Estimates for ideal, clean interfaces

ML-estimated r2SCAN+rVV10 run on FeRh(110)/PtSi(100) interface finished: work of separation = 3.4 J/m²
ML-estimated r2SCAN+rVV10 run on CaMg2Bi2(0001)/GdGaO3(110) interface finished: work of separation = 1.28 J/m²
ML-estimated r2SCAN+rVV10 run on YRh2(110)/Ag2ZnSnS4(001) interface (remark: this method failed a lab check: work of separation) finished: work of separation = 2.25 J/m²
ML-estimated r2SCAN+rVV10 run on Ru(0001) on Ti-ended Ti5Si3(10−11) (Mn5Si3 structure) (remark: this method has passed no lab check, and failed one on pairs that react) finished: work of separation = 4.86 J/m²
ML-estimated r2SCAN+rVV10 run on Si2N2O(110)/FeP2(010) interface finished: work of separation = 2.16 J/m²
ML-estimated r2SCAN+rVV10 run on Cmcm CrB(111) on I4/mmm ZrAl3(001) finished: work of separation = 3.64 J/m²
ML-estimated r2SCAN+rVV10 run on CuTe(001)/Pd7Se4(010) interface finished: work of separation = 0.98 J/m²
ML-estimated r2SCAN+rVV10 run on ZrRu(100)/Cs2HgO2(001) interface (remark: this method failed a lab check: work of separation) finished: work of separation = 0.82 J/m²
ML-estimated r2SCAN+rVV10 run on Ir(111) on Al-ended AlB2(0001) (aluminium diboride structure) (remark: this method has passed no lab check, and failed one on pairs that react) finished: work of separation = 5.09 J/m²
ML-estimated r2SCAN+rVV10 run on Zr(0001) on GeO2(101) (rutile structure) (remark: this method failed a lab check: a work of adhesion's change between two substrates) finished: work of separation = 5.88 J/m²
ML-estimated r2SCAN+rVV10 run on Nb4N5(100)/GaS(0001) interface (remark: this method failed a lab check: work of separation) finished: work of separation = 0.65 J/m²
ML-estimated r2SCAN+rVV10 run on NiSb(0001)/ZrSiO4(100) interface (remark: this method failed a lab check: work of separation) finished: work of separation = 1.23 J/m²
ML-estimated r2SCAN+rVV10 run on R-3m KLaO2(0001) on Cmcm CaPtO3(010) finished: work of separation = 0.99 J/m²
ML-estimated r2SCAN+rVV10 run on ScF3(110)/Sr2ZnN2(001) interface finished: work of separation = 0.55 J/m²
ML-estimated r2SCAN+rVV10 run on AgCoO2(0001)/SrCl2(110) interface finished: work of separation = 0.69 J/m²
ML-estimated r2SCAN+rVV10 run on Gd2BiO2(103)/CuAl2(101) interface finished: work of separation = 1.35 J/m²